Machine-learning estimates, not calculations

bulk 2H-WS2, Na in place of one W atom next to O on the S site by ML-estimated HSE06 → binding energy (positive if they attract) (Na_W(-1) + O_S(0) → Na_W–O_S(-1)) 1.09 eV
cubic AlAs, complex of C substituting for As and a single Na interstitial at nearest-neighbour separation by ML-HSE06 → pair binding energy at total charge 0 0.39 eV